Surrogate-model predictions

formula & space group & system & theory & result \\
\hline
β-Si3N4 & - & Lu_Si-Ti_Si complex & estimated HSE06 & binding energy for Lu_Si(-1) + Ti_Si(-2) → Lu_Si–Ti_Si(-3) -0.85 eV \\
monoclinic HfO2 & P21/c & K replacing a Hf atom next to S at an O site & ML-HSE06 & energy lowering upon pairing, K_Hf(-3) + S_O(+2) → K_Hf–S_O(-1) 2.75 eV \\
zinc-blende GaAs & - & As_Ga-Y_Ga pair & ML-HSE06 & energy gain upon As_Ga(+1) + Y_Ga(0) → As_Ga–Y_Ga(+1) 0.1 eV \\
α-Al2O3 & - & first-neighbour pair formed by substitutional Hf on the Al site and the Cd_Al substitutional defect & estimated HSE06 & binding energy (positive if they attract) (between neutral defects) 6.46 eV \\
diamond cubic Si & Fd-3m & Pt on Si's site next to interstitial N & ML-HSE06 & binding energy for E_F pinned at mid-gap 1.47 eV \\
wurtzite ZnO & P63mc & Li_Zn-Y_Zn complex & ML-HSE06 & binding energy evaluated at mid-gap 0.62 eV \\
wurtzite GaN & - & Mn at an interstitial site next to a single Mn atom replacing Ga & ML-estimated HSE06 & binding energy (positive if they attract) (between neutral defects) 2.23 eV \\
MgO & Fm-3m & complex of In at a site normally held by Mg and Al on the Mg sublattice at nearest-neighbour separation & ML-predicted HSE06 & binding energy (positive if they attract) (Al_Mg(+1) + In_Mg(+1) → Al_Mg–In_Mg(+2)) -0.41 eV \\
anatase TiO2 & - & 1NN complex of a single O vacancy with substitutional C on the Ti site & estimated HSE06 & binding energy for all-neutral constituents 0.8 eV \\
diamond-cubic Ge & Fd-3m & nearest-neighbour configuration of substitutional Ag on the Ge site and a single C atom replacing Ge & ML-HSE06 & binding energy (positive if they attract) (between neutral defects) 0.6 eV \\
orthorhombic Si2N2O & - & one Mn atom in place of a host Si atom immediately neighbouring the C_N substitutional defect & ML-HSE06 & binding energy with the Fermi level at the conduction band's bottom -1.77 eV \\
cubic Y2O3 & Ia-3 & 1NN complex of substitutional S on the O site with Si substituting for Y & ML-estimated HSE06 & binding energy of the pair in charge state +1 1.37 eV \\
litharge-type SnO & - & molybdenum on the tin site paired with a fluorine atom at an interstitial site & surrogate HSE06 & association energy for Mo_Sn(+1) + F_i(-1) → Mo_Sn–F_i(0) 0.43 eV \\
alpha-quartz GeO2 & P3121 & nearest-neighbor pair of Y substituting for Ge and Ti replacing a Ge atom & ML-HSE06 & pair binding energy at total charge -1 0.14 eV \\
wurtzite AlN & P63mc & complex of Sn at an Al site and a H_i interstitial & surrogate HSE06 & binding energy (positive if they attract) (Sn_Al(+1) + H_i(+1) → Sn_Al–H_i(+2)) -0.52 eV \\
3C-SiC & - & complex of nitrogen at a carbon site and a Ru_Si substitution & ML-estimated HSE06 & binding energy of the 0 complex 0.69 eV \\
zinc-blende ZnS & - & one Cl atom in an interstitial position adjacent to Fe at an interstitial site & surrogate HSE06 & binding energy of the +1 complex 1.1 eV \\
alpha-quartz SiO2 & - & O at an interstitial site immediately neighbouring a single F atom replacing O & estimated HSE06 & reaction energy gain for F_O(+1) + O_i(0) → F_O–O_i(+1) 0.71 eV \\
monoclinic ZrO2 & - & nearest-neighbor pair of an extra, interstitial beryllium atom and lithium replacing a zirconium atom & surrogate HSE06 & E_B (neutral) 7.56 eV \\
C & Fd-3m & Si atom occupying a C site paired with a F_i interstitial & ML-predicted HSE06 & energy gain upon Si_C(0) + F_i(-1) + h⁺ → Si_C–F_i(0) 0.55 eV \\
bulk 2H-WS2 & - & Ti on the W site paired with a Na atom at an interstitial site & surrogate HSE06 & energy lowering upon pairing, Ti_W(-2) + Na_i(+1) → Ti_W–Na_i(-1) 0.98 eV \\
hexagonal La2O3 & - & Mg_La-S_O complex & ML-estimated HSE06 & association energy for Mg_La(-1) + S_O(+6) → Mg_La–S_O(+5) 2.65 eV \\
wurtzite BeO & - & complex of an interstitial Na atom and Hf occupying one Be site at nearest-neighbour separation & ML-HSE06 & neutral binding energy 1.97 eV \\
rutile SnO2 & - & Al on Sn's site next to interstitial Na & estimated HSE06 & binding energy (positive if they attract) (Al_Sn(-1) + Na_i(+1) → Al_Sn–Na_i(0)) 0.72 eV \\